In place of calculations or measurements, all entries below give a machine-learned model's estimate of what the named method would yield. Some random noise has been added.

Checked the ML-predicted HSE06 binding energy (drop in energy from two distant neutral defects to one neutral pair) for an added Zr atom on top of the layer next to one Bi atom in place of a host S atom in ML WS$_{2}$ and got 2.3 eV.
What does ML-predicted HSE06 give for the association energy for neutral pair from neutral constituents (positive means attraction) of N on O's site next to interstitial Co in MgO (Fm-3m)? about 4.3 eV.
The value we adopt for the ML-predicted HSE06 binding energy (positive if they attract) (between neutral defects) of interstitial O next to interstitial Ti in wurtzite ZnO (P63mc) is 4.6 eV.
The ML-predicted HSE06 value of the binding energy (positive if they attract) (between neutral defects) for the (H<sub>O</sub>–F<sub>i</sub>) defect complex in cubic Sc<sub>2</sub>O<sub>3</sub> (No. 206) is 2.0 eV.
As for silicon-site palladium complexed with oxygen-site tellurium in alpha-quartz silicon(IV) oxide (P3_221), the complex binding energy (neutral defects, positive if bound) with ML-predicted HSE06 comes out at 4.05 eV.
For a complex of Te on the O site and Fe on the Sn site in rutile SnO2, the complex binding energy for neutral pair from neutral constituents (positive if bound) at the ML-predicted HSE06 level of theory is 2.34 eV.
The ML-predicted HSE06 number for the pair binding energy (positive = bound) for neutral defects of the tellurium-hydrogen pair (Te$_\text{P}$–H$_\text{i}$) in 3C-gallium phosphide is 0.2 eV.
The predicted E_bind (neutral defects, positive = bound) for the (Na_i + F_i) complex in h-boron nitride, using ML-predicted HSE06, is 4.54 eV.
Note that the ML-predicted HSE06 binding energy of the complex (neutral defects, energy cost of separating the pair) for the Na-Pd pair (Na_i–Pd_i) in α-OSn is 0.8 eV.
